Values estimated by a neural network for materials that may not exist:

Crystal & Symmetry & Functional & Bare intraband plasma frequency ħω_p [eV] \\
\hline
Co3RhPt4 & I4/mmm & ML-r²SCAN & 5.56 \\